Predictions of a model fitted to DFT

When tetragonal CaMnO$_{6}$Zr$_{2}$ [P4$_{2}$mc] is calculated with ML-r2SCAN+U and HSE06, the optical birefringence is 0.025.
We ran ML-r2SCAN+rVV10 on trigonal Se(10-10) on double perovskite Ca$_{3}$WO$_{6}$(001) and found that its interfacial dipole is 1.30 eV.
When rhombohedral Cr$_{2}$GeNiO$_{6}$ [R3] is calculated with ML-HSE06, the electronic polarizability α$_{e}$ is 12.7 Å³ per formula unit.
We ran ML-r2SCAN+U on FeGa(PO4)2 [C2] and found that its ferromagnetic stabilization energy relative to the lowest competing magnetic order is -3 meV per magnetic atom.
We ran ML-r2SCAN+rVV10 on F-43m CdS(110) on Cmc21 Mg2PN3(100) and found that its shortest nearest-neighbour distance across the interface is 2.25 angstrom.
When Ca2MgTeO6 [P21/c] is calculated with ML-r²SCAN, the conduction-band polaron binding energy is 158 meV.
When cubic CuInMgNi [F-43m] is calculated with ML-r²SCAN, the reflectance at the dip minimum is 37.9 %.
We ran ML-r²SCAN on monoclinic Au$_{4}$Hf$_{3}$Si$_{2}$ [C2/m] and found that its r.m.s. Fermi speed is 5.06 ×10⁵ m/s.
We ran ML-GW (G₀W₀@r2SCAN) on rhombohedral CCaN$_{2}$ [R-3m] and found that its predicted lowest direct energy gap with spin–orbit effects is 6.60 eV.
We ran ML-r2SCAN+U on PdNi3Fe2O4(BO3)2 [P2/m] and found that its saturation magnetization is 0.004 T.
We ran ML-r2SCAN shifted to the HSE06 gap on orthorhombic NbO$_{8}$RuSr$_{4}$ [Cmmm] and found that its predicted onset–gap separation (E$_{onset}$ − E$_{gap}$) is 0.449 eV.
We ran ML-r2SCAN+rVV10 on I4/m Nb5Te4(100) on P21/m PbTi3O7(001), fit 2 and found that its shortest nearest-neighbour distance across the interface is 2.02 angstrom.
We ran ML-r²SCAN on tetragonal As$_{4}$GeMg$_{2}$Sn [I-4] (evaluated at temperature T = 300 K) and found that its percentage of lattice thermal conductivity from wave-like tunnelling is 0.6.
We ran ML-r2SCAN + SOC on monoclinic Ni$_{2}$S$_{4}$Sr [P2$_{1}$/m] and found that its conduction band spin-splitting energy is 0.0 meV.
We ran ML-r2SCAN+rVV10 on fcc Pt(100) on δ-Ni$_{2}$Si(101) and found that its contact potential is 0.77 eV.
We ran ML-r²SCAN on Ca2CoO4 [I4/mmm] and found that its P(E$_{F}$) is 94 %.
We ran ML-r2SCAN + SOC on monoclinic AsKS$_{2}$ [C2/c] and found that its r2SCAN+SOC band gap is 2.03 eV.
When rhombohedral Ag$_{3}$S$_{8}$Ti$_{3}$ [R-3m] is calculated with ML-r²SCAN, the plasma frequency along the direction where it is highest is 1.98 eV.
We ran ML-r2SCAN+rVV10 shifted to the HSE06 gap on monoclinic Cl$_{6}$In$_{3}$KNa$_{2}$ [C2/m] and found that its theoretical maximum power conversion efficiency of a 0.5 μm thick solar cell from direct absorption is 1.0 %.
When monoclinic Al$_{2}$Ga$_{2}$Mg$_{3}$ [C2/m] is calculated with ML-r²SCAN, the plasma frequency along the direction where it is highest is 7.62 eV.
We ran ML-r²SCAN on HfNb6Sn6 [P6/mmm] and found that its perceptual lightness L* is 76.3.
We ran ML-r²SCAN on ScTi3GaCu16Pt3 [Cm] and found that its elastic constant C$_{44}$ is 62.8 GPa.
We ran ML-r2SCAN+U on hexagonal GaNaNb$_{2}$O$_{11}$Pd$_{2}$ [P-6m2] (evaluated at temperature T = 300 K) and found that its volumetric heat capacity at constant volume is 2.61 MJ/(m³ K).
When hexagonal I$_{3}$La$_{3}$O$_{6}$U [P6$_{3}$/m] is calculated with ML-HSE06, the n is 2.26.
We ran ML-r2SCAN+rVV10 on SrBa5Te6 [C2/m] (at 300 K) and found that its percentage contribution of four-phonon processes to the scattering of heat-carrying phonons is 13.9.
We ran ML-r²SCAN on monoclinic Nb$_{3}$Ti$_{2}$Zn$_{2}$ [C2/m] and found that its perceptual lightness L* is 80.6.
We ran ML-r²SCAN on orthorhombic Mn$_{2}$Pa$_{3}$S [Immm] (remark: probably metallic, and in good metals electrons carry most of the heat) and found that its κ$_{ph}$,min is 0.602 W/(m K).
When PbV6O11 [Cc] is calculated with ML-r2SCAN+U, the T$_{ord}$ (mean field) is 254 K.
We ran ML-r2SCAN+U on monoclinic Cl$_{8}$CoLa$_{2}$ [C2/m] and found that its elastic constant C$_{13}$ is 17 GPa.
We ran ML-r²SCAN on hexagonal InMgNd [P6$_{3}$/mmc] and found that its ρλ along the most favorable axis is 29.4 ×10⁻¹⁶ Ω m².
We ran ML-r²SCAN on orthorhombic Ag$_{2}$HgPd$_{3}$Y [Cmmm] and found that its magnetic moment is 0.000 Bohr magnetons per atom.
We ran ML-r2SCAN with HSE06 band edges on Mg on Dy's site in Dy2O3 [P-3m1] (in the growth that favours it most) (remark: further charges may be stable) and found that its formation energy at the VBM for charge state +2 is 1.25 eV.